Source of all values: a machine-learned model estimating the named method's output, not calculations or measurements. Some random noise has been added.

If surrogate r2SCAN is used for an extra S atom between lattice sites placed at the W5Si3-on-Si(111) interface (remark: an idealized interface), the resulting energy of segregation (dopant at the optimal interface site minus dopant in the semiconductor) is about -1.8 eV.
Using surrogate HSE06, we find that the total vacancy-dopant binding energy for a dopant-vacancy complex of composition MgS3V in diamond-cubic Ge (Fd-3m) (remark: all defects neutral) is 7.84 eV.
Surrogate HSE06 puts the binding energy (energy cost of separating the pair) for neutral pair from neutral constituents for Li on Ge's site next to Mg on Ge's site in zinc-blende SiGe (F-43m, an ordered alloy) at about 2.7 eV.
Note that the surrogate r²SCAN+rVV10 relaxed separation work (lower of the values for leaving the impurity on the film or on the substrate) for Ni(001) deposited over H at a dose of 5.8e14 cm^-2 on Ga2O3(010) (β-gallia structure) (remark: this method failed a lab check: a work of adhesion's change between two substrates) is 2.1 J m-2.
In surrogate r2SCAN, the work of separation after relaxation associated with CuAu(101) bonded to NaF(001) (rock salt type) with 0.50 ML of F in between (remark: not checked against measurements) is about 0.3 J m-2.
In this work, the work of separation for HfSiO4(101) (zircon type) covered first with 6.9e14 atoms/cm² of Mn and then with Cu(111) (remark: this method failed a lab check: a work of adhesion's change between two substrates) at the surrogate r²SCAN+rVV10 level is about 1.8 J m-2.
[surrogate r²SCAN+rVV10] The impurity-modified work of separation for an overlayer of Ga(010) on WSi-terminated W5Si3(110) (W5Si3 type) with 9.0e14 atoms/cm² of C at the buried interface (remark: this method has passed no lab check, and failed one on pairs that react) is 1.4 J m-2.
We consider a film of Pd(111) on Ti-terminated TiB2(0001) (aluminium diboride type) with a sheet density of 5.4e14 Ti atoms per cm² at the interface (remark: not checked against measurements), for which the surrogate r2SCAN interfacial work of separation is about 3.3 J m-2.
If surrogate HSE06 is used for a Pd_Ge-Co_i pair in diamond-cubic Ge, the resulting pair binding energy for neutral defects (> 0 is attractive) is 1.44 eV.
We report the surrogate r2SCAN best-site segregation energy (interface minus semiconductor interior) for an extra Ta atom between lattice sites at the plane of contact between HfMo2 (relaxed from COD 1522747) and Si(001) (remark: an idealized interface) as about -3.5 eV.
Modelling Cu3Au(111) bonded to VB(101) (CrB type) with a sheet density of 7.4e14 B atoms per cm² in between (remark: this method has passed no lab check, and failed one on pairs that react) with surrogate r²SCAN+rVV10, one finds that the separation energy per unit area (after relaxation, impurity kept on the side that minimizes the energy) is 3.2 J m-2.
Estimated cumulative binding energy for a vacancy with two Ge and one S on neighbouring lattice sites in diamond cubic Si (remark: all defects neutral) (surrogate HSE06): about 3.68 eV.
In the case of Cr on Ge's site next to interstitial S in diamond-cubic Ge (Fd-3m), the complex binding energy for neutral pair from neutral constituents (energy released on pairing) from surrogate HSE06 is 1.3 eV.
The E_bind (neutral defects, positive if bound) that surrogate HSE06 assigns to the tellurium-oxygen pair (Te_O–O_i) in wurtzite zinc monoxide is about 0.28 eV.
